Read every value below as a machine-learned estimate of what the stated method would give, not as a calculation or measurement. Some random noise has been added.

For Zn(0001) on Al-ended Ti2AlC(0001) (211 MAX structure) with Cl at a coverage of 0.44 ML where the two meet (remark: not checked against measurements), we find the ML-estimated r2SCAN interfacial work of separation (both surfaces relaxed, impurity retained by the one that binds it more strongly) to be 0.04 J/m2.
The ML-estimated r2SCAN value of the relaxed film-substrate work of separation for rock salt-type CaO(001) coated with Cu(111), with N at 1/4 monolayer coverage at the boundary (remark: not checked against measurements) is 0.1 J/m2.
The ML-estimated r2SCAN relaxed work of adhesion for an interface holding a sheet density of 1.1e15 S atoms per cm² between Au(001) and bixbyite-type In2O3(110) (remark: not checked against measurements) is 0.20 J/m².
If ML-estimated r2SCAN+rVV10 is used for the Sr(001)/BaO-ended cubic perovskite-type BaZrO3(001) boundary decorated with C at an areal density of 5.3 nm^-2 (remark: this method failed a lab check: a work of adhesion's change between two substrates), the resulting relaxed separation work (lower of the values for leaving the impurity on the film or on the substrate) is about 0.6 J/m².
The ML-estimated r2SCAN number for the interfacial work of separation of In2O3(0001) (corundum structure) coated with Cu(111), with 2.5 atoms/nm² of C at the boundary (remark: not checked against measurements) is 1.1 J/m2.
ML-estimated r2SCAN+rVV10 puts the relaxed film-substrate work of separation for an overlayer of Ag(111) on rutile-type OsO2(101) with 12.3 atoms/nm² of H at the buried interface (remark: this method has passed no lab check, and failed one on pairs that react) at 0.9 J/m2.
